MoSF4 (Pca21) by ML-r2SCAN+rVV10 => formation energy per atom -2.3 eV per atom
PdCoLaGe2 (I-4m2) by ML-DFT (r2SCAN) => formation energy per atom -0.7 eV per atom
Bi4O2(SeO4)Se3 (Cm) by ML-r2SCAN+rVV10 => formation energy per atom -1.0 eV per atom
Mn3Co3S8 (R-3m) by ML-DFT (r2SCAN) => formation energy per atom -0.7 eV per atom
NiAsP (P213) by ML-DFT (r2SCAN) => formation energy per atom -0.3 eV per atom
Co40Ga15Al2Mn20Si3 (R-3m) by ML-DFT (r2SCAN) => formation energy per atom -0.3 eV per atom
Mn12Gd (Imm2) by ML-DFT (r2SCAN) => formation energy per atom 0.0 eV per atom
Pt4Ni5Zr (P4/mmm) by ML-DFT (r2SCAN) => formation energy per atom -0.3 eV per atom